Note: every value here is a machine-learned estimate of the named method's result; none was calculated or measured. Some random noise has been added.

The table lists the estimated HSE06 pairing energy (neutral pair from neutral constituents, positive = bound) for a nearest-neighbor Cl_{O}–H_{i} pair in rutile TiO2 (P42/mnm, #136) as -0.24 eV.
Here the binding energy Eb for neutral defects (energy released on pairing) for titanium-site chromium neighboring titanium-site copper (CrTi–CuTi) in tetragonal SrTiO3 (I4/mcm, No. 140) is given by estimated HSE06 as 0.4 eV.
The table lists the estimated HSE06 defect binding energy (pair and separate parts all uncharged, positive means bound) for the vanadium adatom with one Al atom adsorbed on the sheet as its nearest neighbour in 1L-MoSe₂ as about 2.6 eV.
With the estimated HSE06 functional, the association energy (neutral pair from neutral constituents, isolated defects minus complex) for Si on O's site next to Te on O's site in cubic Sc2O3 (Ia-3) works out to about 0.51 eV.
Density functional theory with estimated HSE06 puts the association energy for neutral pair from neutral constituents (positive if bound) for the complex formed by a vacancy on the oxygen sublattice and interstitial titanium in HfSiO4 (I41/amd) at 3.1 eV.
